Properties predicted by machine learning for possibly hypothetical materials (not first-principles results):

We ran ML-r²SCAN on monoclinic CaMnAl11 (#12) and found that its transverse wave speed cT is 3.83 km s⁻¹.
When orthorhombic TbNiAl (#65) is calculated with ML-r²SCAN, the transverse wave speed cT is 2.35 km s⁻¹.
We ran ML-r²SCAN on Li8Ca4Ga9Si3 (P31m) and found that its transverse wave speed cT is 3.38 km s⁻¹.
When monoclinic BaCuAs2F7 (#14) is calculated with ML-r²SCAN, the transverse wave speed cT is 1.54 km s⁻¹.